Calculated results with some random noise added

B1 MgO, V_{O}–B_{Mg}; approximate HSE06 (remark: B_Mg–v_O can rearrange into a lower defect); E_b ((B_{Mg}-V_{O}) (q = 0) from B_{Mg} (q = 0) + V_{O} (q = 0), positive if bound) 0.85 eV
wurtzite AlN, Si_{Al}–B_{Al}; approximate HSE06; E_b ((B_{Al}-Si_{Al}) (q = 0) from B_{Al} (q = 0) + Si_{Al} (q = +1) + e⁻, positive if bound) 0.72 eV
HfZrO4 (space group Pc), H_{i}–Ti_{Hf}, chemically ordered alloy; approximate HSE06; E_b ((Ti_{Hf}-H_{i}) (q = -2) from Ti_{Hf} (q = -1) + H_{i} (q = -1), positive if bound) -0.16 eV
bixbyite In2O3, F_{i}–N_{O}; approximate HSE06 (remark: N_O–F_i can rearrange into a lower defect; F_i can rearrange into a lower defect); E_b (Fermi energy at the conduction band edge, positive if bound) -0.44 eV
diamond-cubic Ge (space group Fd-3m), O_{i}–Bi_{Ge}; approximate HSE06 (remark: the host may rearrange around Bi_Ge–O_i(-1)); E_b ((Bi_{Ge}-O_{i}) (q = -1) from Bi_{Ge} (q = +1) + O_{i} (q = 0) + 2 e⁻, positive if bound) -0.11 eV
o-HfO2 (space group Pca2_1), H_{i}–C_{O}; approximate HSE06; E_b ((C_{O}-H_{i}) (q = -1) from C_{O} (q = -2) + H_{i} (q = +1), positive if bound) 2.07 eV
4H-SiC, Si_{C}–F_{C}; approximate HSE06; E_b (neutral pair from neutral constituents, positive if bound) 1.42 eV
rhombohedral LaAlO3 (space group R-3c), F on O's site next to a vacancy of Al; approximate HSE06 (remark: the host may rearrange around F_O–v_Al(+2); the host may rearrange around v_Al(+2); a lower state of v_Al(+2) may be missing); E_b (Fermi energy at the valence band edge, positive if bound) 0.25 eV